Estimated by a model fitted to DFT

compound & symmetry & case & functional & result \\
\hline
HfO2 & Pca21 & P on O's site next to Sn on Hf's site & estimated HSE & complex binding energy ($\mathrm{P_{O}}^{+1}$ + $\mathrm{Sn_{Hf}}^{0}$ → ($\mathrm{P_{O}}$-$\mathrm{Sn_{Hf}}$)$^{+1}$, energy cost of separating the pair) 0.73 eV \\
4H-silicon carbide & P6$_{3}$mc, hexagonal & Mg incorporated on the Si sublattice adjacent to a N interstitial & surrogate HSE & complex binding energy ($\mathrm{Mg_{Si}}^{-1}$ + $\mathrm{N_{i}}^{0}$ → ($\mathrm{Mg_{Si}}$-$\mathrm{N_{i}}$)$^{-1}$, energy cost of separating the pair) 1.82 eV \\